1. La1 O4 V1 (space group P6₂22, #180): ML-r2SCAN meta-GGA E_form -3.3 eV/atom